Neither calculated nor measured, every value below is a machine-learned model's estimate of what the named method would find. Some random noise has been added.

The estimated r2SCAN functional places the interfacial dopant segregation energy for the Sb_Si substitutional defect at the interface of Rh2Si (Co2Si type) on Si(111) (remark: an idealized interface) at about -1.06 eV.
The segregation energy (energy change on moving the dopant from inside the semiconductor to its most stable interface site) for an extra Al atom between lattice sites at the interface of Si(111) with an overlayer of ZrCu5 (remark: an idealized interface), according to estimated r2SCAN, is -3.2 eV.
Modelling the F_i defect at the junction of Be5Au and Si(001) (remark: an idealized interface) with estimated r2SCAN, one finds that the interfacial segregation energy is -2.5 eV.
We report the estimated r2SCAN interface segregation energy (referenced to the dopant inside the semiconductor, negative if the best interface site attracts it) for the Al_Si substitutional defect at the boundary between Si(111) and a film of Ru (remark: an idealized interface) as about -0.9 eV.
The estimated r2SCAN data give the bulk-to-interface segregation energy for an interface between VSi2 and SiGe(001) containing substitutional Zn (remark: an idealized interface) as about -0.94 eV.
Based on estimated r2SCAN, the segregation energy (negative when the best interface site is more stable than a site inside the semiconductor) for Y5Ge3 (Mn5Si3 type) on Si(111) with a single Ni interstitial at the interface (remark: an idealized interface) is estimated at -1.41 eV.
Next is an interface between Ni3Ge (Cu3Au type) and Si(110) containing a single Ti interstitial (remark: an idealized interface), where estimated r2SCAN puts the segregation energy per atom (most stable interface position minus a position inside the semiconductor) at about -1.73 eV.
For a system consisting of the Pt_i defect at the plane of contact between Ti5Sn3 and Si(111) (remark: an idealized interface), the estimated r2SCAN best-site segregation energy is -3.4 eV.
Here the segregation energy (negative when the best interface site is more stable than a site inside the semiconductor) for an interstitial Ru atom in the interfacial region of AuGa/SiGe(110) (remark: an idealized interface) is given by estimated r2SCAN as -2.1 eV.
Estimated r2SCAN segregation energy for the O interstitial placed at the Ti2Pd3 (relaxed from COD 1522188)-on-Si(001) interface (remark: an idealized interface): -0.66 eV.
The interfacial segregation energy obtained with estimated r2SCAN for Ag at an interstitial site at the PtIn2/Si(001) interface (remark: an idealized interface) is -2.15 eV.
Turning to the Pd3B/Si(001) heterointerface hosting one Fe atom in an interstitial position (remark: an idealized interface), the estimated r2SCAN minimum segregation energy (interface minus semiconductor interior, at the most favourable site) amounts to -2.1 eV.
Density functional theory with estimated r2SCAN puts the interfacial segregation energy (energy at the preferred interface site, taking the semiconductor interior as zero) for an extra Hf atom between lattice sites at the plane of contact between PdGa and Si(111) (remark: an idealized interface) at -2.31 eV.
In estimated r2SCAN, the minimum segregation energy (interface minus semiconductor interior, at the most favourable site) associated with substitutional Mg on the Si site at the interface that Si(111) forms with Ag3Sb (remark: an idealized interface) is -1.84 eV.
Property: segregation energy per atom (most stable interface position minus a position inside the semiconductor); system: a single Mo interstitial where Sr (fcc) meets Si(111) (remark: an idealized interface); estimated r2SCAN value: -1.8 eV.
Checked the estimated r2SCAN segregation energy (minimum dopant energy over interface sites minus its energy within the semiconductor) for substitutional B on the Si site located at the Si(110)/Ti3Pt5 (relaxed from COD 1522192) boundary (remark: an idealized interface) and got -0.8 eV.
The value we adopt for the estimated r2SCAN segregation energy (minimum dopant energy over interface sites minus its energy within the semiconductor) of a single F interstitial at the boundary between Si(001) and a film of amorphous Zr0.9Y0.1O1.95 (remark: an idealized interface; a learned potential made the glass) is -3.18 eV.
